{"formula": "GaMgRuLa2", "sg": "P21/m", "xc": "ML-DFT (r2SCAN)", "unscreened plasma energy of the conduction electrons [eV]": 2.76}